Surrogate-model predictions

Formula, Symmetry, Case, Method, Migration barrier [eV]
monoclinic ZrO2, P2_1/c, "migration of the aluminum interstitial, q=+3", estimated DFT (r2SCAN), 2.26
wurtzite ZnO, P6_3mc, "diffusion of the Lu(Zn)-v(Zn) complex, q=-1", ML-DFT (r2SCAN), 1.34
4H-SiC, P6_3mc, "diffusion of the Hf(Si)-v(Si) complex, q=0", surrogate DFT (r2SCAN), 5.3
Y2O3, Ia-3, "Zn migration by the vacancy mechanism, bixbyite, on Y's site, paired with a vacancy of Y, charge -3", surrogate hybrid DFT (HSE06), 2.45
bixbyite In2O3, Ia-3, "diffusion of the W(In)-v(In) complex, q=0", ML-hybrid DFT (HSE06), 3.27
wurtzite GaN, P6_3mc, "migration of the gold interstitial, q=-1", estimated DFT (r2SCAN), 0.92
zincblende ZnS, F-43m, "migration of the titanium interstitial, q=0", surrogate DFT (r2SCAN), 1.19
rutile GeO2, P4_2/mnm, "migration of the bismuth interstitial, q=+1", ML-estimated DFT (r2SCAN), 1.18
CoSi2, Fm-3m, "Fe migration by the vacancy mechanism, fluorite-type, on Co's site, paired with a vacancy of Co", ML-DFT (r2SCAN), 2.63
corundum Al2O3, R-3c, "migration of the platinum interstitial, q=+4", estimated DFT (r2SCAN), 4.34
zincblende AlAs, F-43m, "diffusion of the P(As)-v(As) complex, q=+3", ML-predicted DFT (r2SCAN), 2.11
HfO2, Pca21, "N migration by the interstitial mechanism, polar orthorhombic, charge -1", ML-predicted DFT (r2SCAN), 0.89
BeO, P63mc, "In migration by the interstitial mechanism, wurtzite, charge +3", surrogate DFT (r2SCAN), 1.72
SiGe, F-43m, "Fe migration by the interstitial mechanism, ordered zinc-blende, charge +2", ML-estimated hybrid DFT (HSE06), 0.73
bulk 2H-WSe2, P6_3/mmc, "migration of the platinum interstitial, q=+2", ML-estimated hybrid DFT (HSE06), 1.26
rhombohedral YOF, R-3m, "migration of the gold interstitial, q=+1", estimated DFT (r2SCAN), 1.32